Machine-learning estimates, not calculations

{"formula": "bcc Cr(111)/hexagonal ScB2(0001) interface", "xc": "ML-predicted r2SCAN+rVV10", "interfacial work of separation [J m-2]": 5.56}
{"formula": "Pm-3m Ni3Ge(110) on Fm-3m SrF2(111)", "xc": "ML-predicted r2SCAN+rVV10", "remark": "this method failed a lab check: work of separation", "interfacial work of separation [J m-2]": 0.94}
{"formula": "hexagonal NiSb(10-10)/AlB2-type ThNi2(0001) interface", "xc": "ML-predicted r2SCAN+rVV10", "interfacial work of separation [J m-2]": 3}
{"formula": "tetragonal MnPd(101)/cubic RuAl(110) interface", "xc": "ML-predicted r2SCAN+rVV10", "interfacial work of separation [J m-2]": 3.49}
{"formula": "cubic TiN(100)/cubic CoAl(100) interface", "xc": "ML-predicted r2SCAN+rVV10", "interfacial work of separation [J m-2]": 3.4}
{"formula": "cubic ZnGa2O4(111)/monoclinic As2Te3(100) interface", "xc": "ML-predicted r2SCAN+rVV10", "interfacial work of separation [J m-2]": 0.8}
{"formula": "rhombohedral LaAlO3(10-14)/hexagonal AlN(11-20) interface", "xc": "ML-predicted r2SCAN+rVV10", "interfacial work of separation [J m-2]": 2.09}
{"formula": "tetragonal Zr3Te(101)/hexagonal ZrB2(0001) interface", "xc": "ML-predicted r2SCAN+rVV10", "interfacial work of separation [J m-2]": 4.86}
{"formula": "orthorhombic IrGe(101)/cubic GaN(110) interface", "xc": "ML-predicted r2SCAN+rVV10", "remark": "this method failed a lab check: work of separation", "interfacial work of separation [J m-2]": 1.99}
{"formula": "FeB-type TiB(210)/hexagonal MoS2(0001) interface", "xc": "ML-predicted r2SCAN+rVV10", "remark": "this method failed a lab check: work of separation", "interfacial work of separation [J m-2]": 1.04}
{"formula": "hexagonal Sc5Ge3(10-10)/cubic ZrOS(110) interface", "xc": "ML-predicted r2SCAN+rVV10", "remark": "this method failed a lab check: work of separation", "interfacial work of separation [J m-2]": 2.31}
{"formula": "orthorhombic Ti3B4(001)/monoclinic Nb6C5(11-1) interface", "xc": "ML-predicted r2SCAN+rVV10", "interfacial work of separation [J m-2]": 3.76}
{"formula": "orthorhombic SrZrO3(101)/orthorhombic Sr3Sn2O7(100) interface", "xc": "ML-predicted r2SCAN+rVV10", "interfacial work of separation [J m-2]": 2.71}
{"formula": "Fm-3m LaH2(111) on P63/mcm Zr5Si3(0001)", "xc": "ML-predicted r2SCAN+rVV10", "interfacial work of separation [J m-2]": 1.94}
{"formula": "Fm-3m Pd(111) on Imm2 Cu2SnTe3(101)", "xc": "ML-predicted r2SCAN+rVV10", "interfacial work of separation [J m-2]": 2.23}
{"formula": "Pm-3m SrTiO3(110) on Fm-3m Li3Sb(110)", "xc": "ML-predicted r2SCAN+rVV10", "interfacial work of separation [J m-2]": 1.26}
{"formula": "tetragonal Ir3Si(110)/L21 Co2FeSi(110) interface", "xc": "ML-predicted r2SCAN+rVV10", "interfacial work of separation [J m-2]": 5.14}
{"formula": "P4/mmm CoPt(001) on F-43m CdTe(110)", "xc": "ML-predicted r2SCAN+rVV10", "remark": "this method failed a lab check: work of separation", "interfacial work of separation [J m-2]": 1.71}
{"formula": "anti-ThCr2Si2-type Gd2BiO2(001)/B2 PrHg(110) interface", "xc": "ML-predicted r2SCAN+rVV10", "interfacial work of separation [J m-2]": 2.01}
{"formula": "B2 NdZn(110)/tetragonal NbPd3(112) interface", "xc": "ML-predicted r2SCAN+rVV10", "interfacial work of separation [J m-2]": 3}
{"formula": "hexagonal Tc(0001)/cubic HfN(100) interface", "xc": "ML-predicted r2SCAN+rVV10", "interfacial work of separation [J m-2]": 3.59}
{"formula": "face-centered cubic Ni(111)/rhombohedral YI3(0001) interface", "xc": "ML-predicted r2SCAN+rVV10", "remark": "this method failed a lab check: work of separation", "interfacial work of separation [J m-2]": 0.52}
{"formula": "Pm-3m PdCu3(100) on Cmcm YGe(010)", "xc": "ML-predicted r2SCAN+rVV10", "interfacial work of separation [J m-2]": 2.84}
{"formula": "orthorhombic IrGe(001)/hexagonal TiB2(10-11) interface", "xc": "ML-predicted r2SCAN+rVV10", "interfacial work of separation [J m-2]": 3.18}